Estimates, from a fitted model

Columns: ML-estimated band gap [electron volts]; ML-estimated Debye temperature [K]; ML-estimated ε_0; ML-estimated polycrystalline bulk modulus [GPa]
Fe1 S6 Tl1 V2: 0.81, 226, 16, 30.9
CaB2H2O5 [P65]: 7.30, 567, 7.5, 76
O1 S1 Ti1: 1.18, 435, 39, 90
Nb1 Nd1 O6 Sr2: 3.88, 418, 31, 131
Ta3AgTe2S12: 1.21, 208, 23, 35.2
Eu1 O1 Sb1 Zn1: 0.65, 220, 18, 58
Ag₀.₈Cu₀.₂ScTe₂: 0.73, 191, 20, 46.4
Fe₂Se₁.₆₂S₁.₃₈: 0.71, 266, 15, 40.9
K1 La1 S4 Sn1: 2.73, 204, 12, 24.7
RbGdCdTe3: 2.03, 143, 13, 21.0
Mg₀.₁Ga₁.₉O₃: 5.08, 560, 11, 189
KSr2FeCl2O3 [R32]: 2.51, 280, 10, 46.8
Er4 O4 S4 Ti1: 0.97, 328, 25, 102
Cu₀.₁Ag₀.₄GePb₁.₇₅S₄: 1.68, 193, 36, 35.8
Ge2 S2 Sb4 Se3 Te3: 0.74, 194, 180, 37.9
Ba₀.₈Sr₀.₂CaMgAs₂ [No. 36]: 1.42, 273, 16, 42.5
Ag1 Cr3 Cs2 F15 Tl1: 2.79, 228, 6.7, 33.4
HoFe0.61Cr0.39O3: 1.89, 471, 23, 184
In0.94Ga0.06As0.1P0.9: 1.31, 300, 13, 68
Si0.52Mg2Ge0.48: 0.75, 523, 21, 54
K2Zn2Te3: 2.45, 173, 10, 23.0
Ba1 Cu1 F1 O1: 3.11, 250, 13, 63
As1 In1 S4: 2.75, 203, 10, 20.7
TlCd3Sb2Br3: 1.79, 136, 16, 25.2